Q: What does ML-r²SCAN+rVV10 give for Sb (Cmmm, No. 65)?
A: The Drude plasma frequency is 8.51 eV.

Task: estimate the ML-r2SCAN meta-GGA result for Au2Rh3Mo4Ta9 (Cm, No. 8).
Answer: Drude plasma frequency 2.99 eV

Q: What does ML-r2SCAN meta-GGA give for AuHf6Te2 (P-62m, No. 189)?
A: The Drude plasma frequency is 2.70 eV.

Q: What does ML-r²SCAN+rVV10 give for V2Se3S (P-6m2, No. 187)?
A: The Drude plasma frequency is 0.49 eV.

Task: estimate the ML-r2SCAN meta-GGA result for CuAl3YLa2Si2 (P-62m, No. 189).
Answer: Drude plasma frequency 2.97 eV

Task: estimate the ML-r2SCAN meta-GGA result for PdTiP (Pnma, No. 62).
Answer: Drude plasma frequency 2.03 eV

Task: estimate the ML-r2SCAN meta-GGA result for Rh6Pt4Cu3MnMg (P1, No. 1).
Answer: r2SCAN plasma frequency 2.87 eV

Q: What does ML-r2SCAN meta-GGA give for BaPd9Ga3 (C2/m)?
A: The Drude plasma frequency is 3.64 eV.